# Properties predicted by machine learning for real and hypothetical materials (not first-principles results)

ML-r2SCAN meta-GGA run on AlY3C3 (space group P63/m, no. 176) finished: mean κ_lat at 300 K with no phonon–isotope scattering (r2SCAN phonon BTE) = 8.8 W/m·K
ML-r2SCAN+U run on Ni2PbGeO6 (space group C2, no. 5), calculated at 300 K finished: monoisotopic lattice thermal conductivity = 9.9 W/m·K
ML-r2SCAN+rVV10 run on Bi2MgTe4 (space group Fd-3m), at 300 K finished: monoisotopic lattice thermal conductivity = 1.58 W/m·K
ML-r2SCAN+rVV10 run on TiPt2Se3S3 (space group C2/m), at 300 K finished: monoisotopic lattice thermal conductivity = 21.5 W/m·K